{"compound": "Al2VO4", "space_group": "C2/m", "method": "ML-r2SCAN meta-GGA", "hole mass [m0]": 8.5}
{"compound": "AlZn2O2Sb", "space_group": "No. 36", "method": "ML-r2SCAN meta-GGA", "κ_L (avg., isotopically pure, 300 K, r2SCAN-BTE) [W/m-K]": 4.2}
{"compound": "Bi3Ca9AsP2", "space_group": "No. 221", "method": "ML-r2SCAN+rVV10", "K_0 [GPa]": 42.3}
{"compound": "ordered Sn0.5Ge1.5Sb2As", "space_group": "No. 140", "system": "(211) facet", "method": "an ML model of the study of adsorption in HSE06 (starting from r2SCAN+rVV10's structures)", "HSE06-calculated sulfur adsorption energy ΔE_S [eV]": -0.28}
{"compound": "tetragonal Co2B(101) on top of tetragonal NbP(001)", "method": "ML-r2SCAN+rVV10", "remark": "this method failed a lab check", "work of interfacial separation [J/m^2]": 4.74}
{"compound": "C15 NdPt2(111)/monoclinic ScAl3N4(010) [wurtzite (11-20)] contact", "method": "ML-r2SCAN+rVV10 with HSE06 band edges", "remark": "this method failed a lab check; 4f levels left out", "barrier height Φ_Bn [eV]": 2.46}
{"compound": "Ti4PN3", "space_group": "No. 13", "system": "P_N + N_P antisite pair, charge: 0", "method": "ML-r2SCAN meta-GGA", "formation energy of a pair of neighbouring anti-site defects [eV]": 3.34}
{"compound": "amorphous (In0.58Al0.27Lu0.15)2O3", "method": "ML-r2SCAN+rVV10", "remark": "a learned potential made the glass", "gravimetric density [g/cm3]": 6.44}
{"compound": "Co-Fe-B-Ta glass (36 at.% Fe, 15 at.% B and 5 at.% Ta, balance Co)", "method": "ML-r2SCAN meta-GGA", "remark": "a learned potential made the glass; the modulus is about 15% above a fully relaxed glass's", "Young modulus [GPa]": 172}
{"compound": "amorphous Fe70Co12B11P7", "method": "ML-r2SCAN meta-GGA", "remark": "a learned potential made the glass", "gravimetric density [g/cm3]": 7.42}
{"compound": "HgBe7O8 (mercury beryllium oxide)", "space_group": "No. 156", "system": "temperature: 300", "method": "ML-r2SCAN meta-GGA", "κ_L (avg., isotopically pure, 300 K, r2SCAN-BTE) [W/m-K]": 21.6}
{"compound": "La3AgGeSe7", "space_group": "P63", "method": "ML-r2SCAN+rVV10", "electron effective mass m* [m0]": 0.84}